{"formula": "rhombohedral lutetium rhodium oxide (Lu3RhO6)", "sg": "No. 148", "case": "(21-31) face", "xc": "ML-r²SCAN+rVV10", "E_surf [J/m^2]": 1.76}
{"formula": "cubic copper iron oxide (CuFe5O8)", "sg": "No. 216", "xc": "ML-PBEsol+U", "remark": "without LO-TO splitting", "highest Γ-point phonon frequency [cm^-1]": 631}
{"formula": "AlAsP (87.5% P)/GaAsP (68.75% P), coherently strained to (001)-oriented GaAs", "xc": "ML-HSE06+SOC", "remark": "this method failed a lab check", "E_c(second layer) - E_c(first layer) [eV]": 0.46}
{"formula": "FePt(100) (P4/mmm)/KBr(100) (Fm-3m)", "xc": "ML-r²SCAN+rVV10 with HSE06 band edges", "remark": "this method failed a lab check", "n-type Schottky barrier [eV]": 1.94}
{"formula": "monoclinic rubidium magnesium phosphate", "sg": "No. 4", "xc": "ML-DFT-r2SCAN", "total (electronic + ionic) dielectric constant": 6.09}
{"formula": "monoclinic FeMgO7P2", "sg": "No. 5", "xc": "ML-HSE06, on the structure from r²SCAN+U", "optical dielectric constant": 2.83}
{"formula": "hexagonal yttrium copper oxide (YCu3O6)", "sg": "No. 186", "case": "interstitial O (O_i), at the allowed chemical potentials that minimize its formation energy", "xc": "ML-r²SCAN with HSE06 band edges", "remark": "further charges may be stable", "formation energy ΔE_f with the Fermi level at the center of the bandgap [eV]": 2.06}
{"formula": "amorphous Ge29Sb25S46", "xc": "ML-r²SCAN+rVV10", "remark": "a learned potential made the glass", "energy of formation [eV per atom]": -0.13}
{"formula": "cubic platinum", "sg": "No. 227", "case": "aluminum dissolved at low concentration", "xc": "ML-DFT-r2SCAN", "heat of solution ΔH_sol from the pure element [eV]": -2.98}
{"formula": "amorphous tantalum yttrium oxynitride (Ta0.78Y0.22O0.763N1.011)", "xc": "ML-r²SCAN+rVV10", "remark": "a learned potential made the glass", "material density [g/cc]": 8.37}
{"formula": "triclinic copper indium bismuth oxide (Cu8In7BiO16)", "sg": "No. 1", "xc": "ML-DFT-r2SCAN", "rigidity modulus [GPa]": 24.3}
{"formula": "hexagonal intermetallic SrPt4Al6", "sg": "No. 187", "xc": "ML-DFT-PBEsol", "room-temperature resistivity [μΩ cm]": 15.5}
{"formula": "double-layer AcOBr", "xc": "ML-r²SCAN+rVV10", "remark": "this method failed a lab check", "work of separation [J/m^2]": 0.345}
{"formula": "Sr(111) in contact with HfC(110)", "xc": "ML-r²SCAN+rVV10", "remark": "this method failed a lab check", "work of separation [J/m^2]": 2.71}
{"formula": "Ba2Lu3Pd6", "sg": "Immm", "xc": "ML-DFT-r2SCAN", "ħω_p [eV]": 3.10}
{"formula": "a-Si0.85Y0.12Al0.03Ox", "xc": "ML-DFT-r2SCAN", "remark": "a learned potential made the glass", "predicted bandgap with tail states [eV]": 4.93}